## FeSnTe₂PtO₁₀ [P3̄]
ML-r2SCAN results
m_h*: 13.2 m0

## In0.75Al0.1875Ga0.0625Sb/In0.75Al0.25As0.6875P0.3125 on InSb(110)
ML-HSE06 with spin–orbit coupling results
remark: this method failed a lab check
barrier height for holes going from In₀.₇₅Al₀.₁₈₇₅Ga₀.₀₆₂₅Sb to In₀.₇₅Al₀.₂₅As₀.₆₈₇₅P₀.₃₁₂₅: 0.26 eV

## glassy Co₇₉Zr₁₁B₁₀
ML-r2SCAN results
remark: a learned potential made the glass
material density: 8.29 g cm⁻³

## Ti21Hg4Ir4Pd7O20 [P4mm]
ML-r2SCAN results
estimated VBM–CBM gap: 0.00 eV

## Ba₃Lu₂O₅Te [P4/mmm]
ML-r²SCAN, without spin-orbit coupling, over all directions results
m_e*: 0.48 m0

## Ba3CrNb2O9 [C2/m]
ML-HSE06 results
estimated VBM–CBM gap: 1.47 eV

## Sr0.5Pb0.5Zr0.25Ge0.75O3/YAl0.5Lu0.5O3 on BaSn0.5Ti0.5O3(001)
an ML model of a dielectric-dependent hybrid with spin–orbit coupling results
remark: this method failed a lab check
barrier height for holes going from Sr₀.₅Pb₀.₅Zr₀.₂₅Ge₀.₇₅O₃ to YAl₀.₅Lu₀.₅O₃: 0.36 eV

## Ba2CuO2I [R-3m], neutral O vacancy, O-rich
ML-r2SCAN results
formation enthalpy: 4.83 eV

## RuB2 on O-terminated diamond(001)
ML-r2SCAN results
γ_int: -1.28 J m-2

## AlTaO₄ [C2/m], Si_Al center
ML-r²SCAN with HSE06 band edges results
remark: further charges may be stable
(+/0) donor level above the valence band: 5.09 eV

## ordered Cd₀.₂₅Mg₀.₇₅O [P1̄]
ML-r²SCAN+rVV10 results
bulk modulus B_0: 163 GPa

## MoTe₂ monolayer on an Ag(110) electrode
ML-r²SCAN+rVV10 with HSE06 band edges results
remark: this method failed a lab check
Φ_Bn: 0.40 eV

## CrWF6 [R-3], (01-12) surface, from the bulk band edges
ML-r²SCAN+U results
VBM depth below vacuum: 6.68 eV

## La2Na2Se [P-62m]
ML-r²SCAN+rVV10 results
plasma energy: 1.94 eV

## LaCuRhSbAs [P4/nmm]
ML-HSE06 results
estimated VBM–CBM gap: 0.00 eV

## Ni2P on Si(111), with segregated Pt
ML-r2SCAN results
γ_int: -0.12 J m-2

## CdHf₄(AsO₄)₆ [R3̄], Cl_O center
ML-DD-RSH-CAM results
remark: further charges may be stable
(0/-) acceptor level above the valence band: 5.47 eV

## GaAgSO [P2₁3]
ML-r2SCAN results
high-frequency dielectric constant ε_∞ (r2SCAN): 5.56

## Ni₂Li₃O₈ [P2₁]
ML-r²SCAN+U results
remark: without LO-TO splitting
top zone-centre optical mode: 923 1/cm

## GeRuSe [P2₁/c]
ML-HSE06 results
estimated VBM–CBM gap: 0.90 eV

## ZrIrSi [P-62m]
ML-r2SCAN results
E_form: -1.15 eV per atom

## Ba3Ca2Ge2P6 [C2/c]
ML-HSE06 with spin-orbit coupling where it matters, over all directions results
m_e*: 0.50 m0

## Zn₃CdSi₂Te₈ [I4̄]
ML-HSE06 results
optical dielectric constant: 7.96

## Hf₀.₈₂La₀.₁₈O₁.₀₈N₀.₅₆ glass
ML-r²SCAN+rVV10 results
remark: a learned potential made the glass
Young's modulus E: 139 GPa